Source of all values: a machine-learned model estimating the named method's output, not calculations or measurements. Some random noise has been added.

Property: segregation energy per atom (most stable interface position minus a position inside the semiconductor); system: Pt at an interstitial site at the interface of Y2C on Si(001) (remark: an idealized interface); estimated r²SCAN value: -3.45 eV.
We report the estimated r²SCAN relaxed work of adhesion for Sr(001) in contact with BaO-terminated cubic perovskite-structured BaZrO3(001) across an interface containing H impurities at 2.8e14 cm⁻² (remark: not checked against measurements) as 0.7 J/m^2.
The estimated HSE data give the binding energy (positive if they attract) (between neutral defects) for the chlorine–nitrogen complex (ClGe–NGe) in α-Ge as 1.91 eV.
For the best-site segregation energy for one vanadium atom in an interstitial position at the interface between AuAl2 and Si(001) (remark: an idealized interface), the estimated r²SCAN value is -2.3 eV.
The short answer is that the estimated HSE E_bind (neutral pair from neutral constituents, positive means attraction) for the Fe_Zr–Au_Si complex in zircon-type ZrSiO4 is 1.1 eV.
Next is an interface between V4As3 and Si(111) containing one Co atom in an interstitial position (remark: an idealized interface), where estimated r²SCAN puts the best-site segregation energy (interface minus semiconductor interior) at about -2.7 eV.
In the estimated HSE description of a defect pair in 1L WS2 with substitutional Ni on the W site next to an extra Ru atom on the monolayer, the neutral complex binding energy is about 3.9 eV.
The estimated r²SCAN result for the relaxed separation energy per unit area of the Sb(0001)/Al2O3(100) (β-gallia type) boundary decorated with B at an areal density of 11.2 nm^-2 (remark: not checked against measurements) is 0.18 J/m^2.
For the separation energy per unit area (after relaxation, impurity kept on the side that minimizes the energy) of ZrO2(210) (polar orthorhombic hafnia type) coated with TiAl(101), with 9.5e14 atoms/cm² of S at the boundary (remark: this method failed a lab check: a work of adhesion's change between two substrates), estimated r2SCAN+rVV10 yields 0.6 J/m^2.
This section concerns a pair made of an interstitial Ti atom and a Se-for-O substitution in InGaZnO4 (IGZO) (No. 10, ordered alloy structure), whose binding energy Eb for neutral defects (positive = bound) in estimated HSE is 0.0 eV.
We consider the Al_i defect at the interface between ReSi and Si(111) (remark: an idealized interface), for which the estimated r²SCAN segregation energy (energy change on moving the dopant from inside the semiconductor to its most stable interface site) is about -2.43 eV.
Here the relaxed adhesion energy (work per area to split the interface, minimized over which surface keeps the impurity) for the Bi(0001)-on-MnP-structured NiSi(111) interface carrying 5.3 atoms of Cl per square nanometre (remark: this method has passed no lab check, and failed one on pairs that react) is given by estimated r2SCAN+rVV10 as 0.38 J/m^2.
The bulk-to-interface transfer energy (dopant energy at the best interface site minus that in the semiconductor) obtained with estimated r²SCAN for one Au atom in an interstitial position at the SiGe(001) face beneath a layer of Au (remark: an idealized interface) is about -2.1 eV.
The short answer is that the estimated r²SCAN minimum segregation energy (interface minus semiconductor interior, at the most favourable site) for the Re/Si(111) heterointerface hosting the Au interstitial (remark: an idealized interface) is -1.4 eV.
As for an interstitial Cr atom added to the Si3V cluster in diamond-cubic Ge (Fd-3m) (remark: all defects neutral), the binding energy of the added interstitial with estimated HSE comes out at about 3.70 eV.
